crystal & space group & theory & longitudinal g$_{max}$ [mV m/N] \\
\hline
SnRaO3 & P63cm & ML-r2SCAN+U and HSE06 & 22 \\